Property summary for the La-Fe compound LaFe2: ML-estimated Young's modulus, 59 GPa.
The ML-estimated a-axis lattice constant of manganese lithium telluride (Mn0.9Li0.1Te) [P63/mmc] is 0.3064 nm at ambient temperature.